Estimates, from a fitted model

Columns: ML-estimated static dielectric constant; ML-estimated Debye θ [K]; ML-estimated nanoindentation hardness [GPa]; ML-estimated bandgap [electron-volts]; ML-estimated volume per atom [Å^3]
Eu2Y3Fe3F22 = 7.9 350 4.0 3.46 13.68
HfNi3Ge3SeS10 = 14.6 294 3.3 1.16 19.57
FeBrO (P4/nmm) = 10.0 232 3.1 2.30 18.45
Sr3AlHO4 = 13.5 434 6.2 5.33 14.21
Y2FeBr6O = 8.0 173 1.6 2.83 26.9
Co3Fe6SO15 = 14.3 501 7.6 1.92 10.71
Ba2SeNbO6 = 19.6 328 4.9 3.44 15.58
ZnP1.7As0.3 = 10.4 386 6.8 1.78 20.2